None of the values below was calculated or measured; each is a machine-learned estimate of what the named method would yield. Some random noise has been added.

With ML-HSE06, the pair binding energy (energy of the isolated neutral defects minus that of the neutral pair) for Cu at an interstitial site next to the C_Si substitutional defect in SiGe is 0.3 eV.
System: the Zn interstitial at the interface of C49-TiSi2 on SiGe(001) (remark: an idealized interface); functional: ML-r2SCAN; interfacial segregation energy (energy at the preferred interface site, taking the semiconductor interior as zero): -1.9 eV.
The ML-HSE06 pair binding strength (energy by which the neutral pair lies below its separate neutral constituents) for the Zn_Si substitutional defect in the first coordination shell of a single Sc atom replacing Si in silicon is 1.4 eV.
Density functional theory with ML-r2SCAN puts the segregation energy (final minus initial energy as the dopant leaves the semiconductor interior for the best interface site) for the Cd/SiGe(110) interface with substitutional In (remark: an idealized interface) at -1.23 eV.
ML-r2SCAN bulk-to-interface transfer energy (dopant energy at the best interface site minus that in the semiconductor) for amorphous Al2Hf2O7 on Si(001) with one Ni atom in an interstitial position at the interface (remark: an idealized interface; a learned potential made the glass): about 0.1 eV.
If ML-HSE06 is used for the first-neighbour pair formed by a vacant Ti site and Zn at an interstitial site in tetragonal SrTiO3 (remark: all defects neutral), the resulting defect-pair binding energy is 8.7 eV.
Here the relaxed interfacial work of separation for the Li(110)/TaN-ended ε-Fe2N-type Ta2N(-12-11) junction incorporating N at 5.9 atoms per nm² (remark: this method has passed no lab check, and failed one on pairs that react) is given by ML-r2SCAN+rVV10 as 1.7 J/m².
Method: ML-r2SCAN; property: work of separation (relaxed, with the impurity staying on whichever surface gives the lower energy); structure: the Cu3Au(111)/ZrO2(101) (tetragonal zirconia structure) boundary decorated with an amount of Cl equivalent to 0.25 ML (remark: not checked against measurements); value: 0.35 J/m2.
Here the relaxed work of separation (cost per unit area of detaching the film, with the impurity on the more favourable face) for an overlayer of Ag(111) on C40-type VSi2(11-21) with 5.7e14 atoms/cm² of Cl at the buried interface (remark: not checked against measurements) is given by ML-r2SCAN as 0.15 J/m².
The predicted sequential binding energy (energy with which the preformed neutral cluster holds one further neutral interstitial) for Au at an interstitial site attached to a complex of one vacancy and four Zn on adjoining lattice sites in germanium, using ML-HSE06, is 3.6 eV.
At the ML-r2SCAN level, the interface segregation energy (referenced to the dopant inside the semiconductor, negative if the best interface site attracts it) for Sb on a host lattice site sitting between the Ta5Si3 (relaxed from COD 1528331) film and the SiGe(001) surface (remark: an idealized interface) is -1.07 eV.
The ML-r2SCAN functional places the segregation energy (minimum dopant energy over interface sites minus its energy within the semiconductor) for an interstitial Al atom at the boundary between SiGe(001) and a film of Er (remark: an idealized interface) at -3.0 eV.
For SiGe with substitutional Cr on the Ge site sitting right next to the Cu-on-Ge substitution, the pair binding energy (energy of the isolated neutral defects minus that of the neutral pair) expected from ML-HSE06 is 0.73 eV.
ML-HSE06 | a single Pt atom replacing Ge immediately neighbouring a substitutional As atom in Ge (Fd-3m) | defect binding energy (pair and separate parts all uncharged, positive means bound) | 1.46 eV
The ML-r2SCAN result for the segregation energy per dopant atom of Sc at an interstitial site sitting between the Co (hcp) film and the SiGe(110) surface (remark: an idealized interface) is -2.38 eV.
The ML-r2SCAN+rVV10 result for the work of separation after relaxation of Na(110) deposited over N at a dose of 1.4e15 cm^-2 on ZrO2(111) (baddeleyite structure) (remark: this method failed a lab check: a work of adhesion's change between two substrates) is 0.85 J/m².
